Estimates, from a fitted model

Columns: ML-estimated polycrystalline bulk modulus [GPa]; ML-estimated Debye temperature Θ_D [kelvins]; ML-estimated volume per atom [Å³/atom]; ML-estimated thermal conductivity [W/(m K)]
BaFe2As0.32P1.68: 80 382 18.47 3.40
Li5InTe4 (Pbcn): 24 199 26.0 1.71